These calculated values have been blurred a little, so none is exact

approximate HSE06 predicts that the Sn_Si-Cu_i complex in diamond cubic Si in Fd-3m has a pair binding energy at total charge +1 of -0.04 eV. approximate HSE06 predicts that boron replacing a beryllium atom paired with lithium on the beryllium site in wurtzite BeO in P63mc (remark: some electrons of B_Be–Li_Be(-4) may be the host's own; B_Be–Li_Be(-4) may not be converged; B_Be–Li_Be(-6) can rearrange into a lower defect; some electrons of B_Be–Li_Be(-6) may be the host's own; B_Be–Li_Be(-6) may not be converged) has a transition level below conduction band (-4/-6) of 0.12 eV. approximate DFT (r2SCAN) gives vanadium migration by the interstitial mechanism in HfO2 in Pca21 (polar orthorhombic, charge +2, unpaired electrons: 3) (remark: r2SCAN's barrier changed by +0.32 eV from the smaller supercell to the larger, so it may not be converged in the cell's size) a barrier to migration in the [0 0 1] direction of 2.51 eV. approximate HSE06 gives C on O's site next to N on O's site in alpha-Al2O3 in R-3c a CBM-referenced depth of ε(-1/-2) of 2.95 eV. approximate HSE06 gives an extra H atom between lattice sites next to B on the C sublattice in 4H-SiC in P63mc a 0/-2 level relative to the VBM of 2.91 eV. approximate HSE06 gives a single Ti atom replacing Zr paired with the Y_Zr substitutional defect at nearest-neighbour distance in monoclinic ZrO2 in P21/c a binding energy when E_F lies at the conduction band's bottom of 0.19 eV. approximate HSE06 predicts that the C_N substitutional defect in the first coordination shell of the V_N defect in bulk hexagonal BN (remark: C_N–v_N(-1) has rearranged away from the named sites; at or just beyond a band edge in HSE06) has a transition level above valence band (-1/-2) of 6.18 eV. approximate HSE06 gives the +4 state of Zr atom at an interstitial site in CdTe in F-43m (zinc-blende) a long-range migration barrier (in all three dimensions) of 1.85 eV. approximate HSE06 predicts that the Zr-on-Al substitution as a nearest neighbour of Si at a site normally held by Al in wurtzite AlN in P63mc has a transition level above valence band (+1/0) of 4.92 eV. approximate HSE06 gives a nearest-neighbor pair of nitrogen replacing an arsenic atom and a gallium atom occupying an arsenic site in zinc-blende GaAs an energy of the 0/-1 transition above the valence band top of 0.56 eV. approximate HSE06 predicts that Ca on Ga's site next to Hf on Ga's site in monoclinic Ga2O3 has a complex binding energy, Ca_Ga(-1) + Hf_Ga(+1) → Ca_Ga–Hf_Ga(0) of 0.72 eV. approximate HSE06 predicts that the Hf-on-Y substitution next to the Si-on-Y substitution in bixbyite Y2O3 has a binding energy with pair and constituents neutral of 1.4 eV. approximate HSE06 gives Mg on the Hf sublattice and Ga substituting for Hf on neighbouring sites in HfZrO4 in Pc (an ordered alloy) a Fermi-level-dependent binding energy at mid-gap of -0.13 eV. approximate r2SCAN gives the 0 state of S_i in orthorhombic Si2N2O a long-range migration barrier (along [0 0 1]) of 0.72 eV. approximate HSE06 predicts that a complex of carbon replacing an oxygen atom and tin on the silicon site in α-quartz SiO2 (remark: C_O–Sn_Si(-2) has rearranged away from the named sites) has a fixed-charge binding energy (q = -2) of 0.99 eV. approximate HSE06 predicts that the Sc_Ga-N_i pair in wurtzite GaN in P63mc has a thermodynamic +2/+1 level above the valence band of 0.7 eV.